compound; space group; system; functional; remark; result
YbCl2; Pbca; -; ML-HSE; -; predicted energy gap 3.51 eV
ZnGaBTe4; I-4; -; ML-TASK; -; predicted energy gap 1.81 eV
Ba₂SiSe₂S₂; No. 11; -; ML-r2SCAN and r2SCAN+rVV10; -; static k value 10.8
Lu₂CePt₃; No. 164; -; ML-r²SCAN; -; incompressibility 113 GPa
Mg2Ta5Ir5Ga3Cr2; Imm2; -; ML-r²SCAN; -; shear elastic modulus 98 GPa
Sc4As3S; Cmmm; -; ML-r²SCAN; -; incompressibility 95 GPa
a-ZrO₂ on top of 1L WS₂; -; -; ML-r2SCAN with hybrid band edges; "a learned potential made the glass; this method failed a lab check"; conduction band offset (ZrO₂ minus WS₂) 1.41 eV
Pd₃Pb₂Sb; No. 194; -; ML-r2SCAN+rVV10; -; shear elastic modulus 30.4 GPa
Ga(010) bonded to KBr(001) (rock salt type); -; -; ML-r2SCAN+rVV10 with HSE06 band edges; -; Schottky barrier height for electrons 3.09 eV
In₀.₂₅Al₀.₇₅As₀.₆₈₇₅P₀.₃₁₂₅–Hg₀.₀₆₂₅Mg₀.₉₃₇₅S₀.₅₆₂₅Se₀.₄₃₇₅ heterointerface on GaAs(110); -; -; ML-HSE06 + spin-orbit coupling; this method failed a lab check; conduction band offset (Hg₀.₀₆₂₅Mg₀.₉₃₇₅S₀.₅₆₂₅Se₀.₄₃₇₅ relative to In₀.₂₅Al₀.₇₅As₀.₆₈₇₅P₀.₃₁₂₅) -0.06 eV
germanium ditelluride; No. 14; point defect Geᵢ, at the defect's most favorable μ limit; ML-r2SCAN+rVV10 with HSE06 band edges; further charges may be stable; formation energy with the Fermi level at midgap 1.07 eV
BaGaF₅; No. 19; point defect S_F; ML-r2SCAN with HSE06 band edges; further charges may be stable; (+/0) donor level above the valence band 3.56 eV
Rb₂AcCeTe₄; No. 10; -; ML-r2SCAN+rVV10; -; hole effective mass 7.6 m_0
amorphous Fe₇₃P₁₄Ta₁₃ alloy; -; -; ML-r²SCAN; "a learned potential made the glass; the modulus is about 15% above a fully relaxed glass's"; modulus of elasticity in tension 152 GPa
TiSn3O8; Cmmm; -; ML-r²SCAN; -; average lattice thermal conductivity κL at 300 K without isotope scattering (Boltzmann transport equation, r2SCAN) 24.2 W m-1 K-1
a-La₈₇H₉N₄ (ρ = 2.285 g/cm³); -; -; ML-r2SCAN+rVV10; a learned potential made the glass; formation energy per atom -0.09 eV/atom